Surrogate-model predictions

{"compound": "cubic ZnTe (zinc telluride)", "space_group": "F-43m", "system": "Be hopping between interstitial positions, zinc-blende, doubly positive", "method": "ML-r2SCAN", "migration barrier [eV]": 0.55}
{"compound": "SiC", "space_group": "P63mc", "system": "Nb migration by the interstitial mechanism, 4H, charge +4", "method": "surrogate HSE06", "migration barrier [eV]": 2.32}
{"compound": "GaSb", "space_group": "F-43m", "system": "Ta migration by the interstitial mechanism, zinc-blende, charge +1", "method": "surrogate HSE06", "migration barrier [eV]": 1.51}
{"compound": "cubic In₂O₃ (diindium trioxide)", "space_group": "Ia-3", "system": "Fe hopping between interstitial positions, bixbyite, singly positive", "method": "ML-estimated r2SCAN", "migration barrier [eV]": 0.56}
{"compound": "MgO", "space_group": "Fm-3m", "system": "Cl migration by the interstitial mechanism, rock-salt, charge -1", "method": "ML-HSE06", "migration barrier [eV]": 1.54}
{"compound": "cubic CdTe (cadmium(II) telluride)", "space_group": "F-43m", "system": "Ti–vacancy pair moving on the Cd sublattice, zinc-blende, net charge 0", "method": "ML-predicted r2SCAN", "migration barrier [eV]": 1.29}
{"compound": "ZrO2", "space_group": "P21/c", "system": "Fe migration by the vacancy mechanism, monoclinic, on Zr's site, paired with a vacancy of Zr, charge -3", "method": "surrogate r2SCAN", "migration barrier [eV]": 2.73}
{"compound": "hexagonal ZnO (zinc monoxide)", "space_group": "P6₃mc", "system": "In hopping between interstitial positions, wurtzite, triply positive", "method": "surrogate r2SCAN", "migration barrier [eV]": 1.07}
{"compound": "tetragonal TiO₂ (titanium(IV) oxide)", "space_group": "P4₂/mnm", "system": "P hopping between interstitial positions, rutile, singly negative", "method": "surrogate r2SCAN", "migration barrier [eV]": 1.22}
{"compound": "GeO2", "space_group": "P42/mnm", "system": "Sb migration by the interstitial mechanism, rutile, charge +1", "method": "ML-HSE06", "migration barrier [eV]": 0.96}
{"compound": "cubic GaP (gallium monophosphide)", "space_group": "F-43m", "system": "Mo hopping between interstitial positions, zinc-blende, net charge 0", "method": "ML-predicted r2SCAN", "migration barrier [eV]": 1.2}
{"compound": "cubic BAs (boron monoarsenide)", "space_group": "F-43m", "system": "Ta hopping between interstitial positions, zinc-blende, singly positive", "method": "ML-estimated r2SCAN", "migration barrier [eV]": 2.52}